## amorphous 85SiO₂–15ZrO₂ (mol%)
ML-r²SCAN+rVV10 results
remark: a learned potential made the glass
Young modulus: 66 GPa

## Au(100) contact to ZrS₂ monolayer
ML-r²SCAN+rVV10 results
work per unit area to rigidly separate the interface: 0.73 J/m2

## Au₂CsF₇ (C2/c), Br substitutional on F (BrF)
ML-r²SCAN with HSE06 band edges results
remark: further charges may be stable
acceptor ionization energy (0/−): 3.78 eV

## SnCo₂ (Cmcm), (150) surface
ML-r²SCAN results
surface energy per unit area: 1.03 J/m2

## In₄Pd₆TaAg₅Sb₂ (C2), neutral vacant In site (VIn), in the indium-rich limit
ML-r²SCAN results
E_f: 1.91 eV

## CaB2O4 (P21/m), O vacancy
ML-DD-RSH-CAM results
remark: further charges may be stable
trap level Et − Ev (+/0): 5.51 eV

## a-Dy₂O₃/WSe₂ monolayer insulator-semiconductor interface
ML-r²SCAN with hybrid band edges results
remark: a learned potential made the glass; this method failed a lab check; 4f levels left out
conduction band offset (CBO, Dy₂O₃ relative to WSe₂): 2.51 eV

## Pm-3m MgPd(110) on R-3m BaGeF6(11-20)
ML-r²SCAN+rVV10 with HSE06 band edges results
remark: this method failed a lab check
n-type Schottky barrier height: 1.29 eV

## tetragonal HgI₂(001)/tetragonal CuGaS₂(110) stack
ML-r²SCAN+rVV10 results
remark: this method failed a lab check
ideal work of separation: 0.22 J/m2

## C₇H₄Ag₂O₆S (P1̄)
ML-r²SCAN results
clamped-ion permittivity ε∞ computed with the r2SCAN functional: 3.38

## Nb₂CuSr₃O₉ (C2/m)
ML-r²SCAN results
average electron effective mass: 2.71 m_0

## CsCu4Te2S (P4/mmm)
ML-GGA-PBEsol results
bulk modulus B: 41.7 GPa

## Fe₁₃Ga₃Nb (Fm3̄m), Nb diffusion via vacancies, path: the easiest
ML-r²SCAN on a learned potential's paths results
migration energy: 1.54 eV

## Mn5Sb5Pd2Rh3 (Im-3)
ML-r²SCAN results
modulus of rigidity: 38.5 GPa

## monolayer BiOBr on 1T-TaSe2
ML-r²SCAN+rVV10 with HSE06 band edges results
remark: this method failed a lab check
n-type Schottky barrier height: 0.17 eV

## HfAs₂O₇ (Pnnm)
ML-r²SCAN results
average electron effective mass: 0.56 m_0

## YFe4Zn (F-43m), (100) surface
ML-r²SCAN results
E_ads(N) from r2SCAN: -1.88 eV

## LaNaSe₂ (R3̄m), (0001) surface, from the bulk band edges
ML-r²SCAN+rVV10 results
ionization potential: 4.07 eV

## amorphous Hf87La7Zr6 oxide
ML-r²SCAN+rVV10 results
remark: a learned potential made the glass
formation energy per atom: -3.75 eV/atom

## LaCdYO₄ (Imma), paired La-on-Y and Y-on-La antisites, charge: 0
ML-r²SCAN results
antisite pair formation energy (nearby sites): -0.08 eV

## Ti₁₇ReN₂₄ (Pm)
ML-HSE06 results
predicted band-gap energy: 0.17 eV

## orthorhombic Te₂SO₇(010) with a hexagonal Zr₅Si₃(101̄0) overlayer, lattice match 2
ML-r²SCAN+rVV10 with HSE06 band edges results
remark: this method failed a lab check
n-type Schottky barrier height: 2.27 eV

## NbHfN₃ (Pnma)
ML-HSE06 results
enthalpy of formation: -1.25 eV/atom

## ZnCd2Te2Pt3S3O (C2/c)
ML-HSE06 results
predicted band-gap energy: 1.05 eV

## Al₉AuPt₈Ta₈Hf (P31m)
ML-r²SCAN results
enthalpy of formation: -0.78 eV/atom

## Ac₂TlNaTe₄ (P2/m), neutral vacant Te site (VTe), in the tellurium-rich limit
ML-r²SCAN results
E_f: 3.92 eV

## amorphous Pr0.9Sc0.1O1.5 on Ga2AsP
ML-r²SCAN with hybrid band edges results
remark: a learned potential made the glass; this method failed a lab check; 4f levels left out
conduction band offset (CBO, Pr₀.₉Sc₀.₁O₁.₅ relative to Ga₂AsP): 1.39 eV

## Immm LiC(101) on P42/mnm TiO2(101)
ML-r²SCAN+rVV10 results
remark: this method failed a lab check
ideal work of separation: 0.94 J/m2

## PdSr₄Se₃ (Cm)
ML-r²SCAN results
enthalpy of formation: -1.86 eV/atom

## amorphous Si$_{31.1}$Al$_{5.1}$O$_{51.7}$N$_{12.1}$
ML-r²SCAN results
remark: a learned potential made the glass
formation energy per atom: -2.50 eV/atom

## BiIrGe (P4/nmm)
ML-r²SCAN results
modulus of rigidity: 29.5 GPa

## Mg8Si2Sn3Ge12Ru4 (C2)
ML-r²SCAN results
mh*: 0.79 m_0